# Output of a DFT surrogate for possibly hypothetical materials (not calculations)

ML-hybrid DFT (HSE06) run on Mn2 O6 Te1 [P42/mnm] finished: estimated bandgap energy = 2.18 eV
ML-hybrid DFT (HSE06) run on Cd1 Ni1 O3 Zn1 [P3m1] finished: estimated bandgap energy = 1.47 eV
ML-hybrid DFT (HSE06) run on Cl6 F16 Pd1 Ta3 Y2 [C2/m] finished: estimated bandgap energy = 2.25 eV
ML-G0W0 with spin-orbit coupling run on ordered SrZr0.75Ti0.25O3 [P4/mmm] finished: estimated bandgap energy = 4.30 eV
ML-hybrid DFT (HSE06) run on Cs2Se2O7 [P-1] finished: estimated bandgap energy = 5.54 eV
ML-hybrid DFT (HSE06) run on C7H10NO5P [P-1] finished: estimated bandgap energy = 4.41 eV
ML-hybrid DFT (HSE06) run on Be27PoS26 [R3m] finished: estimated bandgap energy = 2.82 eV
ML-hybrid DFT (HSE06) run on As1 Cl2 F1 [P21/c] finished: estimated bandgap energy = 5.25 eV